Estimates for ideal, clean interfaces

hexagonal Hf (101̄1) on cubic LaPd₃ (111)
functional: ML-r2SCAN+rVV10
work of separation: 3.2 J/m²

cubic Nb₃Ge (100) on rhombohedral MgCN₂ (112̄0)
functional: ML-r2SCAN+rVV10
remark: this method failed a lab check: work of separation
work of separation: 1.51 J/m²

rhombohedral As (0001) on rhombohedral Ga₂O₃ (0001)
functional: ML-r2SCAN+rVV10
remark: this method failed a lab check: work of separation
work of separation: 0.44 J/m²

Pnma SrSnO3(001) on Pnma LaScO3(100)
functional: ML-r2SCAN+rVV10
work of separation: 3.01 J/m²

orthorhombic NiSi (001) on trigonal PtSe₂ (0001)
functional: ML-r2SCAN+rVV10
work of separation: 1.06 J/m²

orthorhombic SrSn (111) on D022 NbGa₃ (112)
functional: ML-r2SCAN+rVV10
work of separation: 1.57 J/m²

tetragonal ZrO₂ (100) on post-perovskite CaPtO₃ (110)
functional: ML-r2SCAN+rVV10
work of separation: 2.68 J/m²

cubic InSb (111)A on orthorhombic CsS (010)
functional: ML-r2SCAN+rVV10
work of separation: 0.4 J/m²

monoclinic Pd₇Se₂ (001) on cubic RuS₂ (100)
functional: ML-r2SCAN+rVV10
remark: this method failed a lab check: work of separation
work of separation: 1.83 J/m²

C15 MgCu₂ (100) on bcc W (110)
functional: ML-r2SCAN+rVV10
work of separation: 3.61 J/m²

α-Ga (100) on cubic HfRu (111)
functional: ML-r2SCAN+rVV10
work of separation: 3.97 J/m²

P-62m TaN(10-11) on C2/m NbAs2(20-1)
functional: ML-r2SCAN+rVV10
work of separation: 2.21 J/m²